Estimated by a model fitted to DFT

According to ML-r²SCAN+rVV10, the trigonal Sc2C(01-11)/tetragonal ZrSiSe(001) interface has a work of separation of 1.23 J/m². According to ML-r²SCAN+rVV10, Pm-3m TiRe(110) on Cmcm CaTi2O4(021) has a work of separation of 3.92 J/m². According to ML-r²SCAN+rVV10, a film of Li(110) on fluorite-type CaF2(110) (remark: this method failed a lab check: a work of adhesion's change between two substrates) has a work of separation of 0.78 J/m². According to ML-r²SCAN+rVV10, the tetragonal Hf3Te2(001)/cubic Cu3Au(110) interface has a work of separation of 1.04 J/m². According to ML-r²SCAN+rVV10, the rhombohedral AlF3(0001)/orthorhombic BaGeO3(001) interface has a work of separation of 0.49 J/m². According to ML-r²SCAN+rVV10, the hexagonal MoN(11-20)/hexagonal WC(11-20) interface has a work of separation of 5.74 J/m². According to ML-r²SCAN+rVV10, Fm-3m ZrC(100) on P63/mmc Tc(0001) has a work of separation of 3.39 J/m². At the ML-r²SCAN+rVV10 level, the cubic InSb(110)/trigonal BiPO4(10-10) interface shows a work of separation of 0.41 J/m². According to ML-r²SCAN+rVV10, the tetragonal ZrS(001)/cubic SrF2(111) interface (remark: this method failed a lab check: work of separation) has a work of separation of 0.58 J/m². According to ML-r²SCAN+rVV10, a film of Cu(001) on B-type pentoxide-type Nb2O5(100) (remark: this method failed a lab check: a work of adhesion's change between two substrates) has a work of separation of 1.13 J/m². According to ML-r²SCAN+rVV10, the CsCl-type PrHg(110)/cubic ScSe(100) interface has a work of separation of 1.1 J/m². According to ML-r²SCAN+rVV10, P63/mmc ZrNi3(10-10) on Cmcm YGe(001) has a work of separation of 3.1 J/m².